| crystal | symmetry | functional | reflectance (650 nm) [%] |
|---|---|---|---|
| Ti6Ag5Sn | Immm | ML-r2SCAN | 52.6 |